Machine-learning estimates, not calculations

Within estimated HSE06 hybrid DFT, the Oᵢ–As_O complex in β-Ga₂O₃ (remark: shallow levels aren't counted) is found to have a (-/+) defect level above the top of the valence band of 3.04 eV.

Within ML-predicted HSE06 hybrid DFT, the P_O–Al_Sn complex in tetragonal rutile SnO₂ (remark: shallow levels aren't counted) is found to have a (2+/4+) defect level above the top of the valence band of 1.59 eV.